According to ML-RPBE, MgN16Si15(0001) surface [P3m1] has a C adsorption energy (RPBE) of 4.47 eV.
At the ML model of the study of adsorption in HSE06+D4 (starting from r²SCAN's structures) level, NaSb3Zn4(100) surface [Ama2] shows an adsorption energy E_ads of CO calculated using HSE06 with the D4 dispersion correction of -0.33 eV.
According to an ML model of the study of adsorption in HSE06+D4 (starting from r²SCAN's structures), Ac4AsSe3(111) surface [Pm-3m] has an adsorption energy E_ads of CO calculated using HSE06 with the D4 dispersion correction of -1.28 eV.
At the ML model of the study of adsorption in HSE06+D4 (starting from r²SCAN's structures) level, the (100) surface of Ti4ZnGe7 [I-4m2] shows a ΔE_ads of H (HSE06-D4) of -0.36 eV.
At the ML-RPBE level, the (110) surface of MgHf2Cu2 [P4/mbm] shows a S adsorption energy (RPBE) of -3.12 eV.
According to ML-RPBE, Na3O12P7(401) surface [C2/m] has a H adsorption energy (RPBE) of 0.94 eV.
According to an ML model of the study of adsorption in HSE06+D4 (starting from r²SCAN's structures), the (010) surface of ScZnInSn [Pmmm] has an adsorption energy E_ads of COOH calculated using HSE06 with the D4 dispersion correction of -1.43 eV.
At the ML-RPBE level, AlCTi2(0001) surface [P63/mmc] shows an O adsorption energy (RPBE) of -3.18 eV.
According to ML-RPBE, Hf2O6W(110) surface [P42/mnm] has a C adsorption energy (RPBE) of 3.91 eV.
According to ML-RPBE, BeNZr3(130) surface [Cmcm] has an O adsorption energy (RPBE) of -3.08 eV.
At the ML-RPBE level, NiPt6Sc(111) surface [Fm-3m] shows an O adsorption energy (RPBE) of 0.38 eV.
According to ML-RPBE, NbSbSi(100) surface [P4/nmm] has an energy of adsorption of CO (GGA-RPBE) of -1.54 eV.
At the ML-RPBE level, GeHf6(30-31) surface [P63/m] shows a N adsorption energy (RPBE) of -3.18 eV.
According to an ML model of the study of adsorption in HSE06+D4 (starting from r²SCAN's structures), Ca3O16Pu9(001) surface [P-4m2] has an adsorption energy E_ads of OH calculated using HSE06 with the D4 dispersion correction of -1.27 eV.
At the ML-RPBE level, the (01-14) surface of NdHf2N3 [P-3m1] shows a H adsorption energy (RPBE) of -0.48 eV.
At the ML model of the study of adsorption in HSE06+D4 (starting from r²SCAN's structures) level, Ca6Cu2Sn(010) surface [Immm] shows a ΔE_ads of H (HSE06-D4) of -0.87 eV.
At the ML-RPBE level, the (013) surface of Ni4Pd3 [Pnma] shows a H adsorption energy (RPBE) of -0.36 eV.
According to ML-r2SCAN, the (210) surface of SrGd2Ni2Sn12Ru [Pm] has a ΔE_O* (r2SCAN) of -0.79 eV.
According to ML-RPBE, CCaN3Th3(100) surface [Pm-3m] has a H adsorption energy (RPBE) of -0.30 eV.
At the ML-RPBE level, Co9Mg2O13(001) surface [C2/m] shows an O adsorption energy (RPBE) of 2.11 eV.
According to ML-r2SCAN, GeSe4Tb2(001) surface [P2/m] has a ΔE_F* (r2SCAN) of 0.03 eV.
At the ML-r2SCAN level, Fe2In3Mn(11-21) surface [P6/mmm] shows a ΔE_F* (r2SCAN) of -1.06 eV.
According to ML-r2SCAN, AsCo(100) surface [Pnma] has a ΔE_O* (r2SCAN) of 0.91 eV.
At the ML-RPBE level, Al4Fe3Ga(001) surface [Pmmm] shows an energy of adsorption of CO (GGA-RPBE) of -0.97 eV.